These calculated values have been blurred a little, so none is exact

approximate HSE06 gives Co_i with charge +3 in rutile GeO2 (remark: At the highest saddle the closed shell isn't the lowest electronic state; If the spin changes on the way, to 4 unpaired electrons, the barrier in r2SCAN in the smaller cell could be as low as 1.75 eV; If the spin changes on the way, to 2 unpaired electrons, the barrier in r2SCAN could be as low as 1.59 eV; If the spin changes on the way, to 2 unpaired electrons, the barrier in HSE06 could be as low as 1.46 eV) a migration energy (along [1 -1 0]) of 2.98 eV.